Surrogate-model predictions for possibly hypothetical materials:

| Crystal | Symmetry | Case | Theory | Result |
|---|---|---|---|---|
| YbPtBi | F-43m | (110) surface | ML-r²SCAN | surface energy per unit area 0.98 J m⁻² |
| Ba4AgF10 | R-3m | (10-14) surface, from the bulk band edges | ML-r²SCAN | ionization potential 6.14 eV |
| Ca$_3$Ti$_2$O$_7$ | Pnma, No. 62 | - | ML-r2SCANh | formation enthalpy -3.45 eV/atom |
| (10$\bar{1}$0)-oriented BaTiO$_3$ surface | P6$_3$/mmc, No. 194 | - | an ML model of the study of adsorption in HSE06+D4 (starting from r2SCAN+rVV10's structures) | ΔE$_{ads}$(CO) at the HSE06-D4 level -0.54 eV |